compound; space group; case; method; surface energy σ [J/m^2]
KGaTiS4; I-4; (301)-oriented surface; ML-DFT (r2SCAN); 0.30
V5Se8; P312; (0001) surface; ML-DFT (r2SCAN); 0.59
U9Sb2O27; Ia-3; (332) surface; ML-r2SCAN+U; 0.79
Mg2Zr6N9; Cmc21; (010)-oriented surface; ML-DFT (r2SCAN); 1.44
RbCr4O(OH)3F8; P1; (20-1) surface; ML-DFT (r2SCAN); 0.54
Hf11Ti2H12O14; Pmma; (001)-oriented surface; ML-DFT (r2SCAN); 0.89
Ba3Mn2ZrO9; P-3m1; (10-11)-oriented surface; ML-DFT (r2SCAN); 1.23
Na3Ca4(N3)3F8; C2/m; (100)-oriented surface; ML-DFT (r2SCAN); 0.32